Machine-learning estimates, not calculations

Task: estimate the ML-estimated HSE06 result for Ta on Ga's site next to Te on As's site in zinc-blende GaAs in F-43m.
Answer: binding energy (positive if they attract) (Ta_Ga(+1) + Te_As(+1) → Ta_Ga–Te_As(+2)) -0.24 eV

Q: What does estimated HSE06 give for the Cl–Si complex (Cl(i)–Si(B)) in zinc-blende BN?
A: The binding energy (positive if they attract) (between neutral defects) is 2.94 eV.

Task: estimate the surrogate HSE06 result for Bi(i) diffusion in N4Si3 in P6_3/m, No. 176 (β-phase, charge state 0).
Answer: migration barrier 0.3 eV

Q: What does estimated HSE06 give for Hf on In's site next to N on P's site in zinc-blende InP in F-43m?
A: The binding energy (positive if they attract) (Hf_In(+1) + N_P(0) → Hf_In–N_P(+1)) is 0.05 eV.